Values estimated by a neural network for known or invented materials:

* orthorhombic Sc<sub>2</sub>Te<sub>3</sub> (001) grown on orthorhombic Ba<sub>2</sub>PdF<sub>6</sub> (100), lattice match 2: ML-r2SCAN+rVV10 with HSE06 band edges ΔE<sub>c</sub> (Sc<sub>2</sub>Te<sub>3</sub> relative to Ba<sub>2</sub>PdF<sub>6</sub>) -0.48 eV
* cubic GaSb (110) grown on α-SnWO<sub>4</sub> (010): ML-r2SCAN+rVV10 with HSE06 band edges ΔE<sub>c</sub> (GaSb relative to SnWO<sub>4</sub>) -0.01 eV
* tetragonal GeO<sub>2</sub> (100) grown on trigonal CaZn<sub>2</sub>P<sub>2</sub> (0001): ML-r2SCAN+rVV10 with HSE06 band edges ΔE<sub>c</sub> (GeO<sub>2</sub> relative to CaZn<sub>2</sub>P<sub>2</sub>) -1.59 eV
* cubic SrTe (100) grown on cubic GeTe (111): ML-r2SCAN+rVV10 with HSE06 band edges ΔE<sub>c</sub> (SrTe relative to GeTe) 0.81 eV
* antifluorite Na<sub>2</sub>O (111) grown on orthorhombic SiS<sub>2</sub> (100), lattice match 4: ML-r2SCAN+rVV10 with HSE06 band edges ΔE<sub>c</sub> (Na<sub>2</sub>O relative to SiS<sub>2</sub>) 2.29 eV
* cubic Lu<sub>2</sub>O<sub>3</sub> (100) grown on cubic BaSe (100): ML-r2SCAN+rVV10 with HSE06 band edges ΔE<sub>c</sub> (Lu<sub>2</sub>O<sub>3</sub> relative to BaSe) 1.15 eV
* monoclinic BaTi<sub>2</sub>O<sub>5</sub> (001) grown on rhombohedral Ba<sub>2</sub>BiSbO<sub>6</sub> (11-20): ML-r2SCAN+rVV10 with HSE06 band edges ΔE<sub>c</sub> (BaTi<sub>2</sub>O<sub>5</sub> relative to Ba<sub>2</sub>BiSbO<sub>6</sub>) 0.06 eV
* orthorhombic SiSe<sub>2</sub> (100) grown on palmierite-type Sr<sub>3</sub>V<sub>2</sub>O<sub>8</sub> (0001): ML-r2SCAN+rVV10 with HSE06 band edges ΔE<sub>c</sub> (SiSe<sub>2</sub> relative to Sr<sub>3</sub>V<sub>2</sub>O<sub>8</sub>) -3.24 eV